Machine-learning estimates for possibly hypothetical materials (not calculations):

ML-r2SCAN run on F6MgTa (space group #12) finished: atomisation energy per atom = 5.33 eV per atom
ML-r2SCAN run on Sr16Ca3Te3S12O18 (space group I41/a) finished: polaronic electron mass = 1.99 m₀
ML-r2SCAN run on Er3Lu3Co6Rh2 (space group P-62m) finished: unscreened plasma energy (minimum over polarisation directions) = 1.76 eV
ML-r2SCAN+rVV10 run on Cd(0001)/Al2O3(11−20) (corundum type) finished: separation between the metal and substrate slabs = 2.50 Å
ML-r2SCAN+rVV10 run on C20H16Cl2N4O8Pt (space group #2) finished: predicted direct band gap with SOC = 2.34 eV
ML-r2SCAN+U run on F6NiRe (space group #148) finished: splitting between the top valence band and the next same-spin band = 0.005 eV
ML-r2SCAN shifted to the HSE06 gap run on B2F8NaTl (space group #148) finished: 589 nm birefringence = 0.0020
ML-PBEsol run on Cu7Ge8O24Zn (space group #10) finished: saturation magnetization = 0.006 T
ML-r2SCAN run on CuMg3Se4 (space group Fmm2) finished: interband imaginary permittivity ε″ at 1.5 eV = 1.26
ML-r2SCAN+rVV10 run on GaLa3N (space group #221) finished: 550 nm reflectance = 56.6 %
ML-r2SCAN+U run on FO4SV (space group #2) finished: energy width of the spin-wave spectrum = 9.1 meV
ML-r2SCAN with HSE06 band edges run on F5RbSi (space group #64), F_{i} center, at the chemical potential limit most favorable to the defect (remark: further charges may be stable) finished: formation energy at the VBM for charge state -1 = 5.54 eV
ML-r2SCAN shifted to the HSE06 gap run on Ca3BN3 (space group P4/mmm) finished: RI at 589 nm (along c) = 2.67
ML-r2SCAN run on C13H15NO3 (space group #9) finished: hole–LO-phonon Fröhlich coupling αh = 5.5
ML-r2SCAN run on B2CNi6PtW (space group #119) finished: interband imaginary permittivity ε″ at 1.25 eV = 37.2
ML-r2SCAN+U shifted to the HSE06 gap run on CuFe3N2O12Ti (space group #143) finished: no(589 nm) = 2.29